Properties predicted by machine learning (not first-principles results):

According to ML-r²SCAN with HSE06's shift, amorphous B87Y8Al5 oxide (remark: a learned potential made the glass; this method failed a lab check) has a predicted Tauc gap of 7.2 eV.
At the ML-r²SCAN level, a (111)-oriented surface of Mo2P in #62 shows a γ_surf of 2.1 J/m^2.
According to ML-r²SCAN+rVV10, Fm-3m Cu(110) on Pm-3m RbCaF3(110), fit 3 (remark: this method failed a lab check) has a work of interfacial separation of 0.7 J/m^2.
At the ML-HSE level, Y5NC4 in #139 shows a predicted band gap E_g of 0.0 eV.